Y₂Ga₄Co₁₅B₄Ru₄ (Cmmm)
functional: ML-r2SCAN
bare plasma frequency ωpl: 2.2 eV

Zr21Ti3Ga32Rh16 (P-6)
functional: ML-r2SCAN
bare plasma frequency ωpl: 1.9 eV

LiMgNi₂Al₃ (I4mm)
functional: ML-r2SCAN
bare plasma frequency ωpl: 5.7 eV

AgBi2Te4 (I41/amd)
functional: ML-r2SCAN
bare plasma frequency ωpl: 2.7 eV

PtFe₅ (P4/mmm)
functional: ML-r2SCAN
bare plasma frequency ωpl: 6.2 eV

BaY₂Mg₆ (P6/mmm)
functional: ML-r2SCAN
bare plasma frequency ωpl: 3.5 eV

NbWPd6 (Pmm2)
functional: ML-r2SCAN
bare plasma frequency ωpl: 3.7 eV

MgFeGe₄ (I4/mcm)
functional: ML-r2SCAN
bare plasma frequency ωpl: 2.2 eV

Ba6InSe5 (C2/m)
functional: ML-r2SCAN+rVV10
bare plasma frequency ωpl: 1.4 eV

Tl₄Bi₄TeS (Amm2)
functional: ML-r2SCAN
bare plasma frequency ωpl: 2.3 eV

Ca₂Hf₈CdO₃ (Pm3̄m)
functional: ML-r2SCAN, from the Fermi surface
directionally averaged Drude plasma energy: 2.9 eV

Nb₂Mo₁₅AsPd (Pm)
functional: ML-r2SCAN
bare plasma frequency ωpl: 3.8 eV

La₃Pt₄Sb₄ (Immm)
functional: ML-r2SCAN
bare plasma frequency ωpl: 2.6 eV

HfSc3CN3 (Pm-3m)
functional: ML-r2SCAN
bare plasma frequency ωpl: 2.0 eV

Sr₂LaPt₄Si₃ (P4̄m2)
functional: ML-r2SCAN
bare plasma frequency ωpl: 3.6 eV

Ca₂SrGa₁₀ (Pbam)
functional: ML-r2SCAN
bare plasma frequency ωpl: 3.9 eV

CaIn2Ga2CuSn (R3)
functional: ML-r2SCAN
bare plasma frequency ωpl: 5.1 eV

Zr₅TaPo₂ (I4/mcm)
functional: ML-r2SCAN
bare plasma frequency ωpl: 2.6 eV

Ca₂Ag₃GaIr₄ (P4̄m2)
functional: ML-r2SCAN
bare plasma frequency ωpl: 3.3 eV

Sc₆WY₂Se₃ (P2/m)
functional: ML-r2SCAN
bare plasma frequency ωpl: 1.7 eV

HfZrAsN (P6₃mc)
functional: ML-r2SCAN
bare plasma frequency ωpl: 2.9 eV

Hf₄Zr₆In₈Re (Fmmm)
functional: ML-r2SCAN
bare plasma frequency ωpl: 2.7 eV

Mg₂CoIn (P6₃/mmc)
functional: ML-r2SCAN
bare plasma frequency ωpl: 2.7 eV

TiZn₆ (R3̄m)
functional: ML-r2SCAN
bare plasma frequency ωpl: 4.1 eV

WRh5 (Cmme)
functional: ML-r2SCAN
bare plasma frequency ωpl: 5.3 eV

Ti₂V₂Pd (I4/mmm)
functional: ML-r2SCAN
bare plasma frequency ωpl: 3.5 eV

BaHf₃C₄ (Pm3̄m)
functional: ML-r2SCAN
bare plasma frequency ωpl: 4.5 eV

La6GeS4 (Cmcm)
functional: ML-r2SCAN+rVV10
bare plasma frequency ωpl: 2.3 eV

FeNi₁₅Al₄ (P4/mmm)
functional: ML-r2SCAN
bare plasma frequency ωpl: 3.7 eV

Y₂SbTe (P6₃/mmc)
functional: ML-r2SCAN
plasma energy ħω_p (r2SCAN): 3.5 eV

Mn₄InPdRu₁₅Rh (P4mm)
functional: ML-r2SCAN
bare plasma frequency ωpl: 3.6 eV

HfNb₂Ga₄ (I4/mmm)
functional: ML-r2SCAN
bare plasma frequency ωpl: 2.4 eV